Surrogate-model predictions

orthorhombic CaBr2(100)/cubic SrZrO3(100) | surrogate r2SCAN+rVV10 | work of separation 0.3 J/m²
Pm-3m HfRu(100) on I-42d AgAlTe2(110) | surrogate r2SCAN+rVV10 (remark: this method failed a lab check: work of separation) | work of separation 2.5 J/m²
R-3m Bi4Se3(0001) on R-3m KLaS2(10-11) | surrogate r2SCAN+rVV10 (remark: this method failed a lab check: work of separation) | work of separation 0.3 J/m²
B2 TbZn(110)/Chevrel-phase Mo3Te4(01-12) | surrogate r2SCAN+rVV10 | work of separation 1.9 J/m²
Pm-3m Na3OCl(110) on I-42d CuInTe2(103) | surrogate r2SCAN+rVV10 | work of separation 0.7 J/m²
Fm-3m TbAs(100) on P4/nmm LaOF(100) | surrogate r2SCAN+rVV10 (remark: this method failed a lab check: work of separation) | work of separation 0.8 J/m²
orthorhombic TiGe2(111)/rhombohedral RbTmS2(10-11) | surrogate r2SCAN+rVV10 (remark: this method failed a lab check: work of separation) | work of separation 0.6 J/m²
hexagonal La(0001)/tetragonal Ta2Ni(211) | surrogate r2SCAN+rVV10 | work of separation 3 J/m²
tetragonal Mo2N(001)/tetragonal Nb4N5(001) | surrogate r2SCAN+rVV10 | work of separation 4.2 J/m²
full-Heusler Co2FeAl(110)/tetragonal Ti5Se4(100) | surrogate r2SCAN+rVV10 | work of separation 1.8 J/m²
rhombohedral CsICl2(01-12)/monoclinic TiS3(001) | surrogate r2SCAN+rVV10 | work of separation 0.2 J/m²
Fm-3m LaSe(100) on I4/mcm Mo2B(001) | surrogate r2SCAN+rVV10 | work of separation 2 J/m²
cubic V3Si(100)/B1 NaI(100) | surrogate r2SCAN+rVV10 (remark: this method failed a lab check: work of separation) | work of separation 1 J/m²
La(111)/WSi2(001) (molybdenum disilicide type) interface | surrogate r2SCAN+rVV10 (remark: this method has passed no lab check, and failed one on pairs that react) | work of separation 3.4 J/m²
Cu(111)/Mg-terminated MgB2(0001) (aluminium diboride type) interface | surrogate r2SCAN+rVV10 (remark: this method has passed no lab check, and failed one on pairs that react) | work of separation 2.8 J/m²
tetragonal Ga2AsP(100) [zincblende (110)]/orthorhombic Na2S5(110) | surrogate r2SCAN+rVV10 | work of separation 0.5 J/m²
CrSi2-type NbGe2(10-10)/orthorhombic Ag3AsS4(010) | surrogate r2SCAN+rVV10 (remark: this method failed a lab check: work of separation) | work of separation 1.6 J/m²
hexagonal YB2(10-11)/cubic LuMg(110) | surrogate r2SCAN+rVV10 | work of separation 2.2 J/m²
I4/mmm TiH2(112) on Cc Ga2Se3(010) | surrogate r2SCAN+rVV10 (remark: this method failed a lab check: work of separation) | work of separation 1.3 J/m²
α-V3S(110)/tetragonal ZnF2(110) | surrogate r2SCAN+rVV10 (remark: this method failed a lab check: work of separation) | work of separation 1.3 J/m²
CuPd(110)/HfSi(111) (FeB type) interface | surrogate r2SCAN+rVV10 (remark: this method has passed no lab check, and failed one on pairs that react) | work of separation 3.6 J/m²
Fm-3m NiSi2(111) on Ccce AuSn4(001) | surrogate r2SCAN+rVV10 | work of separation 1.4 J/m²
cubic TiNiSn(110)/rhombohedral LaSb5O12(10-14) | surrogate r2SCAN+rVV10 | work of separation 2.7 J/m²
rhombohedral Bi(0001)/hexagonal HfB2(0001) | surrogate r2SCAN+rVV10 | work of separation 2.1 J/m²